# Estimates from a network trained on simulations for possibly hypothetical materials

formula & symmetry & system & method & remark & result \\
\hline
Rh/BeTe(001) Schottky junction & - & - & ML-DFT-r2SCAN & - & interface energy 0.5 J/m² \\
In0.4375Ga0.5625As/AlP0.3125Sb0.6875 on GaAs(001) & - & - & ML-HSE06 with spin–orbit coupling & this method failed a lab check & hole barrier from the first layer into the second -0.2 eV \\
Pb(001) on top of LaPO$_4$(010) (monazite structure) & - & - & ML-r2SCAN+rVV10 with HSE06 band edges & - & electron barrier 3.4 eV \\
melt-quenched amorphous Si$_{0.65}$Y$_{0.2}$Mg$_{0.15}$O$_x$N$_y$ (N/(N+O) = 0.12) & - & - & ML-DFT-r2SCAN & a learned potential made the glass & formation energy -2.8 eV/atom \\
melt-quenched amorphous In$_2$O$_3$-B$_2$O$_3$-K$_2$O-BaO (17.9 mol% B$_2$O$_3$, 11.3 mol% BaO and 7.5 mol% K$_2$O, balance In$_2$O$_3$) & - & - & ML-DFT-r2SCAN & a learned potential made the glass & static dielectric constant 13 \\
CoS$_2$(100)/YAlO$_3$(110), coincidence cell 3 & - & - & ML-r2SCAN+rVV10 with HSE06 band edges & this method failed a lab check & electron barrier 3.9 eV \\
melt-quenched amorphous In$_2$O$_3$-SnO$_2$-WO$_3$ (37 mol% In$_2$O$_3$ and 19.2 mol% WO$_3$, balance SnO$_2$) & - & - & ML-r2SCAN+rVV10 & a learned potential made the glass & Young's modulus 103 GPa \\
Lu$_6$CaFe$_2$ & Immm & - & ML-DFT-r2SCAN & - & energy of formation 0.1 eV/atom \\
YV$_3$N$_4$(10$\bar{1}$6) slab & P6$_3$/mmc & - & ML-DFT-r2SCAN & - & surface energy 1.7 J/m2 \\
Mn$_3$Fe$_{26}$ & R3m & - & ML-rev-vdW-DF2 & - & energy of formation 0.1 eV/atom \\
a-B$_{23}$Co$_{19}$Nb$_{52}$Si$_6$ & - & - & ML-DFT-r2SCAN & a learned potential made the glass; the modulus is about 15% above a fully relaxed glass's & Young's modulus 187 GPa \\
Li7TaO6 & R3 & W on Ta's site & ML-DFT-HSE06 & further charges may be stable & transition level above valence band (0/-1) 4.7 eV \\
Cd(0001) on top of Ta$_2$C(01$\bar{1}$2) (anti-CdI2 structure) & - & - & ML-r2SCAN+rVV10 & this method failed a lab check & work of separation 2.5 J/m² \\
SrGeO$_3$–NaSbO$_3$ heterointerface on a (001) Sr$_{0.5}$Pb$_{0.5}$SnO$_3$ substrate & - & - & an ML model of a dielectric-dependent hybrid with spin–orbit coupling & this method failed a lab check & hole barrier from the first layer into the second 0.8 eV \\
KSnS4 & P21/c & - & ML-r2SCAN+rVV10 & - & mean electron mass 1.1 m_e \\
Ca$_3$Mn$_2$Hg$_3$ & P6$_3$/mcm & - & ML-DFT-r2SCAN & - & bulk modulus 44 GPa \\
Ti$_2$Al$_5$Fe$_{12}$Co & Amm2 & - & ML-DFT-r2SCAN & - & bulk modulus 141 GPa \\
TlCdClF$_2$(001) slab & P4mm & from the bulk band edges & ML-DFT-HSE06 & - & ionization energy 6.9 eV \\
Ni$_2$Sb$_2$Se$_5$ & P6$_3$/mmc & - & ML-r2SCAN+rVV10 & - & predicted band gap 0.0 eV \\
amorphous In27Zr13Se60 & - & - & ML-r2SCAN+rVV10 & a learned potential made the glass & Young's modulus 37 GPa \\
melt-quenched amorphous ZnO-Al$_2$O$_3$-In$_2$O$_3$ (22.3 mol% Al$_2$O$_3$ and 5.1 mol% In$_2$O$_3$, balance ZnO) & - & - & ML-r2SCAN+rVV10 & a learned potential made the glass & density 4.7 g/cm³ \\
KTa(BO$_3$)$_2$ & Pa$\bar{3}$ & - & ML-DFT-r2SCAN & - & hole mass 4 m_e \\
melt-quenched amorphous Al$_2$O$_3$-B$_2$O$_3$-SiO$_2$ (27.4 mol% B$_2$O$_3$ and 23 mol% SiO$_2$, balance Al$_2$O$_3$) & - & - & ML-r2SCAN+rVV10 & a learned potential made the glass & density 2.6 g/cm³ \\
CaCuGeAs2 & P63/mmc & - & ML-DFT-HSE06 & - & predicted band gap 0.0 eV \\